Calculated results with some random noise added

With approximate r2SCAN, we obtain for F substituting O and migrating via a O vacancy with charge +3 in GeO2 (α-quartz) (remark: The guest and the vacancy have formal charges of one sign, so they may repel, and be kept together only by the definition; In r2SCAN a form with the empty site further from the guest, or the host further rearranged, lies up to 0.2 eV below the lowest compact form) an energy barrier for diffusion (excluding formation) (along [0 0 1]) of 2.51 eV.
Calculations on diffusing Cr interstitials in the 0 charge state in BAs (F-43m) (zinc-blende) with approximate r2SCAN (remark: At the highest saddle the closed shell isn't the lowest electronic state; If the spin changes on the way, to 4 unpaired electrons, the barrier in r2SCAN could be as low as 1.86 eV; If the spin changes on the way, to 4 unpaired electrons, the barrier in HSE06 could be as low as 1.51 eV; If the spin changes on the way, to 2 unpaired electrons, the barrier in r2SCAN in the smaller cell could be as low as 2.58 eV) yield a kinetic barrier to long-range diffusion (in all three dimensions) of 3.78 eV.
With approximate r2SCAN, we obtain for Ru interstitial, q = +2 in ZrSiO4 (I41/amd) (zircon-type) (remark: At the highest saddle the closed shell isn't the lowest electronic state; If the spin changes on the way, to 2 unpaired electrons, the barrier in r2SCAN could be as low as 1.82 eV; If the spin changes on the way, to 2 unpaired electrons, the barrier in HSE06 could be as low as 1.93 eV) an energy barrier for diffusion (excluding formation) (along [0 0 1]) of 1.92 eV.
With approximate HSE06, we obtain for the +2 state of diffusing Ca interstitials in Al2O3 (θ-phase) a migration barrier (along [0 1 0]) of 0.48 eV.
Calculations on N(As) diffusing via V(As) [+1] in In0.5Ga0.5As, with In and Ga in alternate (001) planes (the real alloy is mostly random) with approximate HSE06 yield a rate-limiting migration barrier (along [1 0 0]) of 2.77 eV.
With approximate HSE06, we obtain for Ca migration by the interstitial mechanism in Ge (Fd-3m) (diamond-cubic, charge +2) a migration barrier (in all three dimensions) of 1.79 eV.
With approximate r2SCAN, we obtain for aluminum migration by the interstitial mechanism in BN (P63/mmc) (hexagonal, charge +1) a diffusion barrier (within the (0 0 1) plane) of 0.1 eV.
Calculations on Zn on interstitial sites with charge +2 in SnO (P4/nmm) (tetragonal) with approximate HSE06 yield a rate-limiting migration barrier (within the (0 0 1) plane) of 0.69 eV.
With approximate DFT (r2SCAN), we obtain for vacancy-mediated vanadium diffusion on the Cu sublattice in fcc copper (Fm-3m) a migration barrier for 3D diffusion of 0.86 eV.
Calculations on mobile interstitial Mn in charge state +3 in ZrO2 (P21/c) (monoclinic, unpaired electrons: 4) with approximate r2SCAN yield a migration barrier (along [1 0 1]) of 3.31 eV.
With approximate r2SCAN, we obtain for Ge atom at an interstitial site with charge 0 in AlAs (F-43m) (zinc-blende) a rate-limiting migration barrier (in all three dimensions) of 0.87 eV.
Calculations on the interstitial La atom in charge state +3 in CdTe (zinc-blende) with approximate r2SCAN (remark: The lowest form's or the saddle's largest moves, in the smaller cell and then in HSE06, add up to over 0.8 Å, so HSE06's value is less sure) yield an energy barrier for diffusion (excluding formation) (in all three dimensions) of 1.38 eV.